Approximate values: calculated results with some random noise added.

For substitutional Te on Ge or Si sites at the Si0.5Ge0.5/Ge(001) interface (1.55·10¹⁴ at./cm²) (remark: the alloy is an ordered stand-in), approximate HSE06 gives the transfer energy from bulk Ge to bulk Si0.5Ge0.5 as about -0.27 eV.
Property: dopant energy in bulk Al0.25Ga0.75As relative to bulk GaAs; system: interfacial B occupying Al or Ga lattice sites in the Al0.25Ga0.75As/GaAs(001) heterostructure (1.56·10¹⁴ at./cm²); approximate HSE06 value: about 0.03 eV.
The approximate r²SCAN number for the partitioning energy (bulk Ge minus bulk Si) of interstitial Cl at the Ge/Si(110) interface (1.59·10¹⁴ at./cm²) (remark: another sort of site lies lower) is about -0.2 eV.
For substitutional Ga on Ge or Si sites at the Si0.5Ge0.5/Ge(001) interface (1.55·10¹⁴ at./cm²) (remark: the alloy is an ordered stand-in), the approximate r²SCAN transfer energy from bulk Ge to bulk Si0.5Ge0.5 is 0.3 eV.
Our approximate HSE06 estimate of the dopant energy in bulk In0.5Ga0.5As relative to bulk InP for F as an interstitial at the interface of In0.5Ga0.5As on InP(001) (1.43×10¹⁴ per cm²) is -0.02 eV.
[approximate r²SCAN] The energy of transfer from bulk Si0.25Ge0.75 to bulk germanium for Ge on (001)-oriented Si0.25Ge0.75 with Te occupying Ge or Si lattice sites at the interface (1.59·10¹⁴ at./cm²) (remark: the alloy is an ordered stand-in) is -0.05 eV.
For the dopant energy in bulk In0.5Al0.5As relative to bulk In0.5Ga0.5As for Bi in place of As at the interface of In0.5Al0.5As on In0.5Ga0.5As(001) (1.44×10¹⁴ per cm²), the approximate HSE06 value is about 0.25 eV.
Estimated transfer energy from bulk Si to bulk Si0.75Ge0.25 for interstitial Cl at the Si0.75Ge0.25/Si(110) interface (1.19·10¹⁴ at./cm²) (remark: the alloy is an ordered stand-in) (approximate r²SCAN): -0.17 eV.
In approximate r²SCAN, the transfer energy from bulk Si to bulk Si0.5Ge0.5 associated with substitutional Bi on Ge or Si sites at the Si0.5Ge0.5/Si(111) interface (1.95·10¹⁴ at./cm²) (remark: the alloy is an ordered stand-in) is 0.18 eV.
For a system consisting of Ge on (001)-oriented Si0.25Ge0.75 with Se occupying Ge or Si lattice sites at the interface (1.59·10¹⁴ at./cm²) (remark: the alloy is an ordered stand-in), the approximate r²SCAN energy of transfer from bulk Si0.25Ge0.75 to bulk germanium is 0.00 eV.
As for interfacial Mg occupying Ga or In lattice sites in the In0.5Ga0.5As/InP(001) heterostructure (1.43·10¹⁴ at./cm²), the dopant energy in bulk In0.5Ga0.5As relative to bulk InP with approximate r²SCAN comes out at -0.13 eV.
Turning to substitutional P on Ge or Si sites at the Si0.5Ge0.5/Si(110) interface (1.19·10¹⁴ at./cm²) (remark: the alloy is an ordered stand-in), the approximate HSE06 transfer energy from bulk Si to bulk Si0.5Ge0.5 amounts to -0.08 eV.
Estimated dopant energy in bulk Al0.25Ga0.75N relative to bulk GaN for interfacial Cd occupying Al or Ga lattice sites in the Al0.25Ga0.75N/GaN(0001) heterostructure (2.85·10¹⁴ at./cm²) (approximate r²SCAN): -0.08 eV.
Next is S in place of As or P at the interface of In0.5Ga0.5As on InP(001) (1.43×10¹⁴ per cm²), where approximate r²SCAN puts the dopant energy in bulk In0.5Ga0.5As relative to bulk InP at -0.08 eV.
For reference, the approximate r²SCAN partitioning energy (bulk Ge minus bulk Si) for S in place of Ge or Si at the interface of Ge on Si(001) (1.69×10¹⁴ per cm²) is 0.12 eV.
For Al in place of Ge or Si at the interface of Ge on Si(110) (1.59×10¹⁴ per cm²), the approximate r²SCAN partitioning energy (bulk Ge minus bulk Si) is about -0.75 eV.
With the approximate r²SCAN functional, the dopant energy in bulk AlN relative to bulk GaN for interfacial Mn occupying Al or Ga lattice sites in the AlN/GaN(0001) heterostructure (2.85·10¹⁴ at./cm²) (remark: a nearly equal site gives another shift) works out to about 0.01 eV.
For substitutional S on Ge or Si sites at the Si0.75Ge0.25/Si(001) interface (1.69·10¹⁴ at./cm²) (remark: the alloy is an ordered stand-in), approximate HSE06 gives the transfer energy from bulk Si to bulk Si0.75Ge0.25 as 0.03 eV.
